perovskite BiInO3 in #33, vanadium on the In site by ML-r2SCAN with HSE06 band edges (remark: further charges may be stable) => transition level above valence band (+1/0) 2.38 eV